{"formula": "Ba₅O(PO₄)₃", "sg": "P6₃/m", "case": "barium vacancy defect (Vac_Ba)", "xc": "ML-HSE06", "remark": "further charges may be stable", "acceptor ionization energy (0/−) [eV]": 0.73}
{"formula": "Ag2GaAlTe4", "sg": "I-4", "case": "Al vacancy", "xc": "ML-HSE06", "remark": "further charges may be stable", "acceptor ionization energy (0/−) [eV]": 0.33}
{"formula": "cobalt monosulfide", "sg": "P4₂/m", "case": "cobalt vacancy defect (Vac_Co)", "xc": "ML-HSE06", "remark": "further charges may be stable", "acceptor ionization energy (0/−) [eV]": 0.55}
{"formula": "Zn3Te2Se", "sg": "Cc", "case": "Li on Zn's site", "xc": "ML-r2SCAN+rVV10 with HSE06 band edges", "remark": "further charges may be stable", "acceptor ionization energy (0/−) [eV]": 0.04}
{"formula": "aluminum orthophosphate", "sg": "P3₁21", "case": "magnesium on the aluminum site (Mg_Al)", "xc": "ML-r2SCAN with HSE06 band edges", "remark": "further charges may be stable", "acceptor ionization energy (0/−) [eV]": 2.25}
{"formula": "GaAl2N3", "sg": "Cc", "case": "Zn on Ga's site", "xc": "ML-r2SCAN with HSE06 band edges", "remark": "further charges may be stable", "acceptor ionization energy (0/−) [eV]": 1.13}
{"formula": "Cu2CdSnTeSe3", "sg": "Cm", "case": "N on Te's site", "xc": "ML-HSE06", "remark": "further charges may be stable", "acceptor ionization energy (0/−) [eV]": 0.03}
{"formula": "cubic aluminum nitride", "sg": "F-43m", "case": "iron on the aluminum site (Fe_Al)", "xc": "ML-DD-RSH-CAM", "remark": "further charges may be stable", "acceptor ionization energy (0/−) [eV]": 4.02}
{"formula": "potassium nickel(IV) periodate", "sg": "P312", "case": "oxygen vacancy defect (Vac_O)", "xc": "ML-HSE06", "remark": "further charges may be stable", "acceptor ionization energy (0/−) [eV]": 2.42}
{"formula": "Sr₂Mg₃O₅", "sg": "Cmcm", "case": "magnesium vacancy defect (Vac_Mg)", "xc": "ML-r2SCAN with HSE06 band edges", "remark": "further charges may be stable", "acceptor ionization energy (0/−) [eV]": 0.95}
{"formula": "ordered Na₀.₅Li₀.₅AlTe₂", "sg": "Pm", "case": "carbon on the aluminum site (C_Al)", "xc": "ML-r2SCAN+rVV10 with HSE06 band edges", "remark": "further charges may be stable", "acceptor ionization energy (0/−) [eV]": 0.57}
{"formula": "Tb₃AuGeSe₇", "sg": "P6₃", "case": "cobalt on the gold site (Co_Au)", "xc": "ML-r2SCAN with HSE06 band edges", "remark": "further charges may be stable; 4f levels left out", "acceptor ionization energy (0/−) [eV]": 1.72}
{"formula": "CaCuP", "sg": "P6₃/mmc", "case": "lithium on the calcium site (Li_Ca)", "xc": "ML-r2SCAN with HSE06 band edges", "remark": "further charges may be stable", "acceptor ionization energy (0/−) [eV]": 0.02}
{"formula": "ordered Ga₀.₂₅Al₀.₇₅As", "sg": "P-43m", "case": "iron on the gallium site (Fe_Ga)", "xc": "ML-r2SCAN with HSE06 band edges", "remark": "further charges may be stable", "acceptor ionization energy (0/−) [eV]": 0.95}
{"formula": "La₂Sn₃N₆", "sg": "C2/m", "case": "gallium on the tin site (Ga_Sn)", "xc": "ML-HSE06", "remark": "further charges may be stable", "acceptor ionization energy (0/−) [eV]": 0.40}
{"formula": "Cs5Nb2S4Cl9", "sg": "Immm", "case": "Se on Cl's site", "xc": "ML-DD-RSH-CAM", "remark": "further charges may be stable", "acceptor ionization energy (0/−) [eV]": 2.09}
{"formula": "In₂P₃N₇", "sg": "P-42₁m", "case": "nitrogen vacancy defect (Vac_N)", "xc": "ML-HSE06", "remark": "further charges may be stable", "acceptor ionization energy (0/−) [eV]": 2.44}
{"formula": "CsScW2O8", "sg": "P-3m1", "case": "Cs vacancy", "xc": "ML-r2SCAN with HSE06 band edges", "remark": "further charges may be stable", "acceptor ionization energy (0/−) [eV]": 1.38}
{"formula": "Cu₂BeSiTeS₃", "sg": "Cm", "case": "phosphorus on the silicon site (P_Si)", "xc": "ML-HSE06", "remark": "further charges may be stable", "acceptor ionization energy (0/−) [eV]": 0.99}
{"formula": "Ca₂Ti₃O₈", "sg": "C2/m", "case": "aluminum on the titanium site (Al_Ti)", "xc": "ML-HSE06", "remark": "further charges may be stable", "acceptor ionization energy (0/−) [eV]": 0.90}
{"formula": "CaMg₂Sb₂", "sg": "P-3m1", "case": "carbon on the antimony site (C_Sb)", "xc": "ML-r2SCAN+rVV10 with HSE06 band edges", "remark": "further charges may be stable", "acceptor ionization energy (0/−) [eV]": 0.01}
{"formula": "barium fluoride", "sg": "Fm-3m", "case": "magnesium on the barium site (Mg_Ba)", "xc": "ML-r2SCAN with HSE06 band edges", "remark": "further charges may be stable", "acceptor ionization energy (0/−) [eV]": 8.01}
{"formula": "Rb₂BaAs₄O₁₂", "sg": "I-4", "case": "native oxygen interstitial (Oᵢ)", "xc": "ML-HSE06", "remark": "further charges may be stable", "acceptor ionization energy (0/−) [eV]": 2.89}
{"formula": "gallium(III) phosphide", "sg": "F-43m", "case": "sulfur on the phosphorus site (S_P)", "xc": "ML-r2SCAN with HSE06 band edges", "remark": "further charges may be stable", "acceptor ionization energy (0/−) [eV]": 2.24}